Within ML-r2SCAN+rVV10, amorphous Si65Li19Ge16 oxide (remark: a learned potential made the glass) is found to have a per-atom formation energy of -2.69 eV/atom.
a-Ta0.51Y0.22Al0.16Ba0.11O1.955 was studied in ML-r2SCAN+rVV10 (remark: a learned potential made the glass), where its per-atom formation energy equals -3.30 eV/atom.